Surrogate-model predictions

TiSi2 (111) (Fddd) grown on cubic NaCl (100) / ML-predicted r²SCAN+rVV10 (remark: this method failed a lab check: work of separation) / ideal work of separation: 0.25 J/m2
orthorhombic Pd2B (101) grown on orthorhombic Ta3N5 (001) / ML-predicted r²SCAN+rVV10 (remark: this method failed a lab check: work of separation) / ideal work of separation: 2.05 J/m2
rutile IrO2 (110) grown on cubic RbBr (110) / ML-predicted r²SCAN+rVV10 (remark: this method failed a lab check: work of separation) / ideal work of separation: 0.96 J/m2
Fm-3m TbAs(100) on P21/c As2Se3(010) / ML-predicted r²SCAN+rVV10 (remark: this method failed a lab check: work of separation) / ideal work of separation: 0.47 J/m2
Pbcn Mo2C(010) on Cmc21 Gd3GaO6(110) / ML-predicted r²SCAN+rVV10 (remark: this method failed a lab check: work of separation) / ideal work of separation: 1.91 J/m2
Pm-3m VTc(111) on Pm-3n Nb3Sn(111) / ML-predicted r²SCAN+rVV10 / ideal work of separation: 5.59 J/m2
Pm-3m Ba3SnO(111) on Fd-3m YNi2(111) / ML-predicted r²SCAN+rVV10 / ideal work of separation: 1.87 J/m2
rhombohedral PrAlO3 (01-12) grown on tetragonal Sr2ZnN2 (001) / ML-predicted r²SCAN+rVV10 / ideal work of separation: 1.37 J/m2
orthorhombic CuTe (001) grown on trigonal CaMg2Sb2 (0001) / ML-predicted r²SCAN+rVV10 (remark: this method failed a lab check: work of separation) / ideal work of separation: 0.45 J/m2
P6/mmm NbAu2(11-20) on R3m BaTiO3(11-20) / ML-predicted r²SCAN+rVV10 (remark: this method failed a lab check: work of separation) / ideal work of separation: 1.4 J/m2
orthorhombic Ru4Si3 (001) grown on tetragonal PtS (110) / ML-predicted r²SCAN+rVV10 (remark: this method failed a lab check: work of separation) / ideal work of separation: 2.65 J/m2
tetragonal SnO2 (100) grown on tetragonal ScVO4 (101) / ML-predicted r²SCAN+rVV10 / ideal work of separation: 0.78 J/m2
tetragonal TaP (001) grown on tetragonal BaZrN2 (001) / ML-predicted r²SCAN+rVV10 (remark: this method failed a lab check: work of separation) / ideal work of separation: 1.72 J/m2
hexagonal BaAg5 (0001) grown on tetragonal FePt (001) / ML-predicted r²SCAN+rVV10 / ideal work of separation: 2.66 J/m2
I4/m Ti4O5(101) on P63/mmc Hf2S(0001) / ML-predicted r²SCAN+rVV10 / ideal work of separation: 3.29 J/m2
hexagonal LiO (0001) grown on monoclinic SrAl4O7 (100) / ML-predicted r²SCAN+rVV10 / ideal work of separation: 1.02 J/m2
tetragonal Ta3B2 (111) grown on cubic BaMoO3 (100) / ML-predicted r²SCAN+rVV10 / ideal work of separation: 3.32 J/m2
I41/amd Mo2N(101) on Fm-3m Na2S(110) / ML-predicted r²SCAN+rVV10 (remark: this method failed a lab check: work of separation) / ideal work of separation: 1.51 J/m2
P213 CoSi(100) on Pm-3m LuMg(111) / ML-predicted r²SCAN+rVV10 / ideal work of separation: 3.05 J/m2
cubic NbN (100) grown on orthorhombic BaH2 (011) / ML-predicted r²SCAN+rVV10 (remark: this method failed a lab check: work of separation) / ideal work of separation: 1.3 J/m2
hexagonal Nb2GaC (0001) grown on tetragonal La2O2Te (103) / ML-predicted r²SCAN+rVV10 (remark: this method failed a lab check: work of separation) / ideal work of separation: 1.94 J/m2
monoclinic TaSb2 (20-1) grown on hexagonal MoSe2 (0001) / ML-predicted r²SCAN+rVV10 (remark: this method failed a lab check: work of separation) / ideal work of separation: 0.33 J/m2
P42/n Zr3Si(100) on I4/mmm BaO2(001) / ML-predicted r²SCAN+rVV10 (remark: this method failed a lab check: work of separation) / ideal work of separation: 6.79 J/m2
rhombohedral GaF3 (10-14) grown on tetragonal Ba2OTe (001) / ML-predicted r²SCAN+rVV10 / ideal work of separation: 0.54 J/m2